# Estimates from a network trained on simulations for possibly hypothetical materials (not calculations)

Crystal, Space group, Method, Result
KOCN, R3m, ML-r²SCAN, electronic dielectric constant 2.14
NaRuI3, Pnma, "ML-HSE06, on the structure from r²SCAN+rVV10", optical dielectric constant ε∞ calculated with HSE06 5.56